Machine-learning estimates, not calculations

compound & theory & remark & work of separation [J/m²] \\
\hline
nickel antimonide (10$\bar{1}$0) [P6$_3$/mmc]/indium phosphate (001) [Cmcm] interface & ML-estimated r2SCAN+rVV10 & this method failed a lab check: work of separation & 1.03 \\
lithium(100) [Im$\bar{3}$m]/chrome carbide (001) [Pnma] interface & ML-estimated r2SCAN+rVV10 & - & 1.99 \\
zirconium(0001)/Ti-ended titanium tin carbide (0001) & ML-estimated r2SCAN+rVV10 & this method has passed no lab check, and failed one on pairs that react & 3.92 \\
iridium oxide (101) [P4$_2$/mnm]/tungsten carbide (10$\bar{1}$0) [P$\bar{6}$m2] interface & ML-estimated r2SCAN+rVV10 & - & 3.13 \\
I4/mcm Ir3Si(101) on Immm Sr2PdO3(001) & ML-estimated r2SCAN+rVV10 & this method failed a lab check: work of separation & 0.94 \\
Ni$_2$In$_3$(0001) [P$\bar{3}$m1]/scandium dodecaboride (100) [Fm$\bar{3}$m] interface & ML-estimated r2SCAN+rVV10 & - & 2.35 \\
beryllium(0001) [P6$_3$/mmc]/Pt$_2$B(0001) [P6$_3$/mmc] interface & ML-estimated r2SCAN+rVV10 & - & 4.03 \\
niobium ditelluride (20$\bar{1}$) [C2/m]/tantalum hemicarbide (0001) [P$\bar{3}$m1] interface & ML-estimated r2SCAN+rVV10 & - & 1.97 \\
zirconium(0001)/vanadium nitride (110) & ML-estimated r2SCAN+rVV10 & this method has passed no lab check, and failed one on pairs that react & 4.79 \\
ThRh$_3$(100) [Pm$\bar{3}$m]/LuPd(110) [Pm$\bar{3}$m] interface & ML-estimated r2SCAN+rVV10 & - & 4.28 \\
CoPt(001) [P4/mmm]/copper indium sulfide (110) [I$\bar{4}$2d] interface & ML-estimated r2SCAN+rVV10 & this method failed a lab check: work of separation & 2.34 \\
zirconium digermanide (010) [Cmcm]/RbPrSe$_2$(0001) [R$\bar{3}$m] interface & ML-estimated r2SCAN+rVV10 & this method failed a lab check: work of separation & 0.44 \\
Hf$_2$Te(100) [C2/m]/tantalum trisulfide (10$\bar{1}$) [P2$_1$/m] interface & ML-estimated r2SCAN+rVV10 & - & 1.06 \\
F-43m BeS(111)A on P-3m1 Sm2O2S(0001) & ML-estimated r2SCAN+rVV10 & - & 1.59 \\
I-42m Cu2ZnGeSe4(101) on Fd-3m Si(100) & ML-estimated r2SCAN+rVV10 & - & 1.52 \\
R-3m NaHF2(01-12) on R-3m MgAl2Se4(0001) & ML-estimated r2SCAN+rVV10 & - & 0.21 \\
SrNbO$_3$(010) [Pnma]/potassium zinc fluoride (100) [Pm$\bar{3}$m] interface & ML-estimated r2SCAN+rVV10 & this method failed a lab check: work of separation & 2.34 \\
zirconium diboride (10$\bar{1}$1) [P6/mmm]/calcium titanate (100) [Pnma] interface & ML-estimated r2SCAN+rVV10 & this method failed a lab check: work of separation & 1.63 \\
Cu$_{15}$Si$_4$(110) [I$\bar{4}$3d]/Si$_3$Ge(112) [P$\bar{4}$m2] [diamond structure (110)] interface & ML-estimated r2SCAN+rVV10 & this method failed a lab check: work of separation & 2.54 \\
CaAg(010) [Cmcm]/Ba$_4$Ta$_2$O$_9$(0001) [P6$_3$/m] interface & ML-estimated r2SCAN+rVV10 & this method failed a lab check: work of separation & 0.82 \\
strontium orthovanadate (0001) [R$\bar{3}$m]/SrMg$_2$Bi$_2$(0001) [P$\bar{3}$m1] interface & ML-estimated r2SCAN+rVV10 & - & 0.9 \\
ditantalum nitride (11$\bar{2}$$\bar{1}$) [P$\bar{3}$1m]/Ti$_3$InN(110) [Pm$\bar{3}$m] interface & ML-estimated r2SCAN+rVV10 & - & 4.28 \\
magnesium fluoride (110) [P4$_2$/mnm]/lead telluride (110) [Fm$\bar{3}$m] interface & ML-estimated r2SCAN+rVV10 & - & 0.53 \\
LaPd$_3$(100) [Pm$\bar{3}$m]/barium stannate (100) [Pm$\bar{3}$m] interface & ML-estimated r2SCAN+rVV10 & this method failed a lab check: work of separation & 3.44 \\